Note: every value here is a machine-learned estimate of the named method's result; none was calculated or measured. Some random noise has been added.

For Be on Zr's site next to N on O's site in monoclinic ZrO2 (P21/c), the binding energy (positive if they attract) (between neutral defects) expected from ML-HSE is about 0.7 eV.
For a system consisting of an interstitial N atom attached to a complex of one vacancy and one Bi on adjoining lattice sites in diamond cubic Si, the ML-HSE interstitial trapping energy (energy before capture minus energy after, neutral charge states throughout) is about 3.7 eV.
ML-r²SCAN predicts the relaxed separation work for Mg(0001) on Ti-terminated Ti2AlN(0001) (211 MAX type) with 0.42 ML of H between them (remark: not checked against measurements) to be about 2.1 J m-2.
ML-HSE predicts the pair binding energy (neutral pair from neutral constituents, positive = bound) for the gold–arsenic complex (Au_Ge–As_Ge) in α-germanium to be 1.2 eV.
In ML-HSE, the binding energy Eb (> 0 is attractive) for neutral defects associated with a pair made of the Si vacancy and C incorporated on the Si sublattice in zircon-type ZrSiO4 is 0.8 eV.
The predicted pairing energy (neutral defects, positive = bound) for a pair made of a Fe interstitial and a Mn interstitial (Fe<sub>i</sub>–Mn<sub>i</sub>) in tetragonal GeO<sub>2</sub>, using ML-HSE, is 0.2 eV.
Next is diamond-cubic Ge (Fd-3m) containing Zr at an interstitial site attached to a monovacancy with four Al substituted in its first shell, where ML-HSE puts the interstitial detachment energy (cost of moving the added interstitial far from the cluster, all species neutral) at 1.8 eV.
For ML MoS2 containing a single Ge atom replacing Mo and the Nb_Mo substitutional defect as nearest neighbours, the neutral-pair binding energy at the ML-HSE level of theory is about 1.02 eV.
The ML-r²SCAN data give the interfacial segregation energy for Mg at a site normally held by Si at the interface of Si(001) with an overlayer of VRh (remark: an idealized interface) as about -3.2 eV.
Within the ML-r²SCAN+rVV10 approximation, the work of separation (relaxed separated slabs minus the joined interface, per unit area, with the impurity on its preferred side) for the NiAl(110)/CoSi2(111) (fluorite type) boundary decorated with 0.44 ML of S (remark: this method has passed no lab check, and failed one on pairs that react) takes the value about 0.5 J m-2.
The predicted binding energy (drop in energy from two distant neutral defects to one neutral pair) for ML MoTe2 containing the As-on-Te substitution and the Cr_Te substitutional defect as nearest neighbours, using ML-HSE, is about 0.9 eV.
Within ML-HSE, the pair binding energy (neutral defects, positive means attraction) for the C-Be pair (CGe–BeGe) in zincblende Si0.5Ge0.5 (an ordered alloy) comes to 0.0 eV.
Next is interstitial Ag next to interstitial Ti in wurtzite GaN (P63mc), where ML-HSE puts the pairing energy (neutral defects, energy released on pairing) at 1.7 eV.
Result for substitutional Zn on the Si site at the interface of Si(001) with an overlayer of Er5Si3 (remark: an idealized interface), ML-r²SCAN level, segregation energy per dopant atom: -1.96 eV.
